According to ML-HSE, gallium-arsenic-selenium glass (8 at.% Ga, 13 at.% As and 79 at.% Se) (remark: a learned potential made the glass) has a predicted E_gap (excl. tail states) of 2.0 eV.
According to ML-HSE, amorphous Si45Al36La19 oxide (remark: a learned potential made the glass) has a predicted E_g (with band tails) of 5.6 eV.
According to ML-r²SCAN, Si26.7La5.1Ti2.4O65.8 glass (remark: a learned potential made the glass) has a predicted E_g (with band tails) of 3.7 eV.
At the ML-HSE level, Ta22.9Y3.9Si3.3O69.8 glass (remark: a learned potential made the glass) shows a predicted E_g (with band tails) of 4.7 eV.
According to ML-HSE, amorphous As24Si19Se44Te13 (remark: a learned potential made the glass) has a predicted E_gap (excl. tail states) of 2.2 eV.
At the ML-HSE level, Al21.9Si13.5Sr6.7O40.5N17.4 glass (remark: a learned potential made the glass) shows a predicted E_g (with band tails) of 4.1 eV.
According to ML-HSE, Si20.6Sc14.3Sr7.1O34.8N23.2 glass (remark: a learned potential made the glass) has a predicted E_g (with band tails) of 4.1 eV.
At the ML-r2SCAN+D3 level, lanthanum-germanium-arsenic-tellurium-selenium glass (16 at.% La, 15 at.% Ge, 19 at.% As, 41 at.% Te and 9 at.% Se) (remark: a learned potential made the glass) shows a predicted E_gap (excl. tail states) of 1.4 eV.
At the ML-r²SCAN level, amorphous Si40Mg33Al27 oxide (remark: a learned potential made the glass) shows a predicted E_g (with band tails) of 4.2 eV.
At the ML-r²SCAN level, Si25.8La6.6Al2.4O65.2 glass (remark: a learned potential made the glass) shows a predicted E_g (with band tails) of 4.5 eV.
According to ML-HSE, amorphous Ge16Si17Te67 (remark: a learned potential made the glass) has a predicted E_gap (excl. tail states) of 1.4 eV.
According to ML-HSE, Y20.4Si19.6O40.2N19.8 glass (remark: a learned potential made the glass) has a predicted E_g (with band tails) of 4.3 eV.
According to ML-r2SCAN+D3, germanium-silicon-selenium glass (6 at.% Ge, 12 at.% Si and 82 at.% Se) (remark: a learned potential made the glass) has a predicted E_gap (excl. tail states) of 1.8 eV.
At the ML-HSE level, germanium-silicon-tellurium-selenium glass (16 at.% Ge, 46 at.% Si, 13 at.% Te and 25 at.% Se) (remark: a learned potential made the glass) shows a predicted E_gap (excl. tail states) of 1.8 eV.
At the ML-HSE level, Sr20.6Y16.8Si5.6O57 glass (remark: a learned potential made the glass) shows a predicted E_g (with band tails) of 4.5 eV.
According to ML-r²SCAN, Al20Mg13.2Ta6.8O60.1 glass (remark: a learned potential made the glass) has a predicted E_g (with band tails) of 4.0 eV.
At the ML-r2SCAN+D3 level, scandium-antimony-tellurium-sulfur glass (9 at.% Sc, 48 at.% Sb, 36 at.% Te and 7 at.% S) (remark: a learned potential made the glass) shows a predicted E_gap (excl. tail states) of 1.1 eV.
At the ML-HSE level, arsenic-selenium-sulfur glass (35 at.% As, 36 at.% Se and 29 at.% S) (remark: a learned potential made the glass) shows a predicted E_gap (excl. tail states) of 2.4 eV.
According to ML-r²SCAN, amorphous Si59Al41 oxynitride with 23% N (remark: a learned potential made the glass) has a predicted E_g (with band tails) of 3.7 eV.
At the ML-HSE level, amorphous La41Si32Al14Ti13 oxide (remark: a learned potential made the glass) shows a predicted E_g (with band tails) of 5.0 eV.
According to ML-r²SCAN, Y15.6Si14.5Sc4.5La2.6O62.9 glass (remark: a learned potential made the glass) has a predicted E_g (with band tails) of 4.5 eV.
According to ML-r2SCAN+D3, gallium-germanium-arsenic-sulfur glass (11 at.% Ga, 14 at.% Ge, 24 at.% As and 51 at.% S) (remark: a learned potential made the glass) has a predicted E_gap (excl. tail states) of 1.8 eV.
At the ML-r²SCAN level, amorphous As66Mg34 oxide (remark: a learned potential made the glass) shows a predicted E_g (with band tails) of 3.3 eV.
According to ML-r²SCAN, Ta11.9Si11.2La9.9O67 glass (remark: a learned potential made the glass) has a predicted E_g (with band tails) of 4.1 eV.
According to ML-r²SCAN, Si28.9Ta5.1O56.7N9.2 glass (remark: a learned potential made the glass) has a predicted E_g (with band tails) of 2.8 eV.
According to ML-HSE, amorphous Al56Si39La5 oxynitride with 37% N (remark: a learned potential made the glass) has a predicted E_g (with band tails) of 4.2 eV.
At the ML-r²SCAN level, Mg15.2Si14.8Al10O59.9 glass (remark: a learned potential made the glass) shows a predicted E_g (with band tails) of 4.2 eV.
At the ML-r2SCAN+D3 level, amorphous Si24As27S25Se24 (remark: a learned potential made the glass) shows a predicted E_gap (excl. tail states) of 2.1 eV.
According to ML-HSE, amorphous Ga36Si6Te20S38 (remark: a learned potential made the glass) has a predicted E_gap (excl. tail states) of 2.3 eV.
At the ML-HSE level, Si16.1Sr14.8Y11.4O44.4N13.2 glass (remark: a learned potential made the glass) shows a predicted E_g (with band tails) of 3.9 eV.
At the ML-HSE level, amorphous As21Al14S65 (remark: a learned potential made the glass) shows a predicted E_gap (excl. tail states) of 2.7 eV.
At the ML-r²SCAN level, Ge19.8Al16.2O64 glass (remark: a learned potential made the glass) shows a predicted E_g (with band tails) of 3.7 eV.